Estimated by a model fitted to DFT

ML-predicted HSE06 predicts that In(i) [+3] in 3C-SiC has an activation energy for migration of 3.09 eV.